Estimated by a model fitted to DFT

Q: What does surrogate DFT-HSE06 give for the W_Al-P_Al complex in theta-Al2O3?
A: The binding energy (positive if they attract) (P_Al(-2) + W_Al(0) → P_Al–W_Al(-2)) is 1.18 eV.

Q: What does ML-DFT-HSE06 give for the Lu_Hf-Ag_Hf complex in o-HfO2 (Pca2_1)?
A: The binding energy (positive if they attract) (Ag_Hf(+1) + Lu_Hf(0) → Ag_Hf–Lu_Hf(+1)) is 0.7 eV.

Q: What does surrogate DFT-HSE06 give for the Sn_Ga-Ge_Ga complex in GaAs?
A: The binding energy (positive if they attract) (Fermi level at mid-gap) is -0.28 eV.

Task: estimate the ML-estimated DFT-HSE06 result for the Sn_Si-As_Si complex in 4H-SiC.
Answer: binding energy (positive if they attract) (As_Si(+1) + Sn_Si(0) → As_Si–Sn_Si(+1)) -0.03 eV

Task: estimate the surrogate DFT-HSE06 result for Cl on N's site next to a vacancy of N in wurtzite GaN (P63mc).
Answer: binding energy (positive if they attract) (Fermi level at the conduction band's bottom) 1.26 eV

Q: What does estimated DFT-HSE06 give for the K_i-Sn_Si complex in α-quartz SiO2 (P3_221)?
A: The binding energy (positive if they attract) (Sn_Si(0) + K_i(-1) → Sn_Si–K_i(-1)) is 3.42 eV.

Q: What does surrogate DFT-HSE06 give for Ta on Si's site next to interstitial Be in diamond cubic Si (Fd-3m)?
A: The binding energy (positive if they attract) (Fermi level at the conduction band's bottom) is 0.63 eV.

Q: What does surrogate DFT-HSE06 give for the O_N-Fe_Al complex in AlN?
A: The binding energy (positive if they attract) (Fermi level at mid-gap) is 0.6 eV.